Estimated by a model fitted to DFT

wurtzite GaN (space group P63mc), complex of substitutional Mn on the Ga site and Cl at a site normally held by N at nearest-neighbour separation by surrogate HSE06 (remark: shallow levels aren't counted) -> transition level above valence band (+2/+1) 0.7 eV
m-HfO2, N on O's site next to interstitial Cr by ML-predicted HSE06 -> neutral complex dissociation energy 2.84 eV
zinc-blende SiGe, O atom occupying a Ge site paired with a Si vacancy, an ordered alloy by surrogate HSE06 -> charge-neutral pair binding energy 2.78 eV
bixbyite In2O3, Mg on In's site next to interstitial Mn by ML-predicted HSE06 (remark: shallow levels aren't counted) -> +1/0 ionization level above the VBM 2.48 eV
HfZrO4 (space group Pc), P migration by the interstitial mechanism, ordered ferroelectric, charge +3 by ML-estimated r2SCAN -> kinetic barrier to long-range diffusion 1.4 eV
2H-WSe2 (space group P63/mmc), C interstitial immediately neighbouring one Se atom in an interstitial position by ML-estimated HSE06 (remark: shallow levels aren't counted) -> ε(+2/+1) above the valence band maximum 0.64 eV
4H-SiC, Pd at a site normally held by Si directly beside the Mn_Si substitutional defect by ML-HSE06 (remark: shallow levels aren't counted) -> E(0/-1) − E_VBM 1.24 eV
AlN, Br on the N site paired with a N vacancy, q = +3, wurtzite by surrogate HSE06 -> migration barrier 4.69 eV
ZrSiO4 (space group I41/amd), first-neighbour pair formed by a single Sc atom replacing Si and Sr at a site normally held by Si by ML-estimated HSE06 -> binding energy evaluated at the valence band's top -0.06 eV
MgO (space group Fm-3m), substitutional C on the O site paired with an extra Mg atom between lattice sites at nearest-neighbour distance by ML-predicted HSE06 (remark: shallow levels aren't counted) -> depth of the +2/+1 level below the CBM 4.47 eV
wurtzite BeO (space group P63mc), complex of arsenic substituting for beryllium and carbon substituting for beryllium by ML-estimated HSE06 -> fixed-charge binding energy for As_Be(-3) + C_Be(-2) → As_Be–C_Be(-5) 1.21 eV
sapphire (Al2O3), Sr_Al-Cl_i complex by surrogate HSE06 -> binding energy for Sr_Al(-1) + Cl_i(-1) → Sr_Al–Cl_i(-2) 0.34 eV
α-quartz SiO2, N_i interstitial beside Y at a Si site by ML-HSE06 -> reaction energy gain for Y_Si(-1) + N_i(+1) → Y_Si–N_i(0) 2.21 eV
diamond cubic Si (space group Fd-3m), single Bi atom replacing Si next to a single Be atom replacing Si by surrogate HSE06 -> complex binding energy, Be_Si(-2) + Bi_Si(+1) → Be_Si–Bi_Si(-1) 1.23 eV
crystalline InGaZnO4, with Ga and Zn ordered in rows, Mg substituting for In and the Se_O substitutional defect on neighbouring sites by ML-HSE06 -> binding energy (positive if they attract) (between neutral defects) 1.12 eV
ZnO, As on interstitial sites [+1], wurtzite by ML-estimated r2SCAN -> migration enthalpy 1.02 eV
Ga2O3, Mo(i)^+3, β-phase by ML-predicted HSE06 -> energy barrier for diffusion (excluding formation) 1.47 eV
bulk 2H-WS2, 1NN complex of a single Zr atom replacing W with the H_i defect by surrogate HSE06 -> stabilization energy of the pair in Zr_W(-2) + H_i(+1) → Zr_W–H_i(-1) 1.52 eV
La2O3, Ta_La–V_La complex in the -1 charge state, hexagonal by ML-predicted r2SCAN -> activation energy for migration 2.14 eV
fcc Cu, Cd substituting Cu and migrating via a Cu vacancy by ML-predicted r2SCAN -> migration barrier 0.84 eV
cubic BAs (space group F-43m), K substituting for B in the first coordination shell of the Ni-on-B substitution by ML-estimated HSE06 -> complex binding energy for total charge +1 0.73 eV
rutile GeO2, -5 state of Ga_Ge bound to a nearest-neighbour Ge vacancy by ML-estimated r2SCAN -> migration barrier 2.5 eV
HfSiO4 (space group I41/amd), migration of interstitial phosphorus, zircon-type, charge +3 by ML-predicted HSE06 -> diffusion barrier 1.86 eV
cubic GaP, Ca_Ga-Fe_i pair by surrogate HSE06 (remark: shallow levels aren't counted) -> charge transition level (+1/0) below the conduction band minimum 2.22 eV